At the ML-r²SCAN + spin-orbit coupling level, Tl4TiSe4 [No. 14] shows a conduction spin splitting coefficient α of 0.000 eV Å.

At the ML-r²SCAN + spin-orbit coupling level, BaTiS3 [Pnma] shows a conduction spin splitting coefficient α of 0.000 eV Å.

According to ML-r²SCAN + spin-orbit coupling, RbBaHgBi [No. 216] has a conduction spin splitting coefficient α of 0.659 eV Å.

At the ML-r²SCAN + spin-orbit coupling level, IrOsH5 [No. 63] shows a conduction spin splitting coefficient α of 0.000 eV Å.

At the ML-r²SCAN + spin-orbit coupling level, CsLiSnP2 [No. 12] shows a conduction spin splitting coefficient α of 0.000 eV Å.

According to ML-r²SCAN + spin-orbit coupling, LiAg3ZrS4 [No. 215] has a conduction spin splitting coefficient α of 0.070 eV Å.

According to ML-r²SCAN + spin-orbit coupling, C12H12O2S [No. 1] has a conduction spin splitting coefficient α of 0.037 eV Å.

According to ML-r²SCAN + spin-orbit coupling, Fr2H2Sn [No. 15] has a conduction spin splitting coefficient α of 0.000 eV Å.